Formula, Symmetry, Case, Theory, Remark, Result
ordered CsSn₀.₅Ge₀.₅Te₂, "C2, No. 5", -, ML-r²SCAN+rVV10, -, E_form -0.66 eV atom⁻¹
amorphous Si49Ge37N14 oxide, -, -, ML-r²SCAN+rVV10, a learned potential made the glass, Young's modulus 60 GPa
ZnLi₆Te₄, "P6₃mc, No. 186", for T = 300 K, ML-r²SCAN+rVV10, -, monoisotopic lattice thermal conductivity 1.69 W/m-K
Np₂RbAsS₈, "Cm, No. 8", -, ML-r²SCAN+rVV10, -, mh* 5.2 m₀
Hf2Nb4Ge6Sb5Te, P4/nmm, (001) surface, ML-r2SCAN meta-GGA, -, surface energy per unit area 0.28 J m-2
Be₇ZnCd₈O₁₆, "I4̄, No. 82", -, ML-r²SCANh, -, estimated band gap Eg 2.48 eV
melt-quenched amorphous Se₅₀Te₄₅P₅, -, -, ML-r²SCAN+rVV10, a learned potential made the glass, density 4.96 g/cm3
film of Bi₄Ge₃O₁₂(100) on BeSe(110), -, -, ML-r²SCAN+rVV10, this method failed a lab check, ideal work of separation 0.89 J m-2
P63mc CuI(11-20) on F-43m AlP(110), -, -, ML-r²SCAN+rVV10 with HSE06 band edges, -, valence band step from AlP to CuI 0.62 eV
YbK₂Cl₄, "I4/mmm, No. 139", (103) face, ML-r²SCAN+rVV10, -, surface energy per unit area 0.30 J m-2
Sc₂O₂Se, "P3̄m1, No. 164", -, ML-r²SCAN+rVV10, -, bulk modulus B 142 GPa
"melt-quenched amorphous SiO₂-Y₂O₃-Al₂O₃ (24.8 mol% Y₂O₃ and 17 mol% Al₂O₃, balance SiO₂)", -, -, ML-r²SCAN+rVV10, a learned potential made the glass, energy of formation -3.35 eV atom⁻¹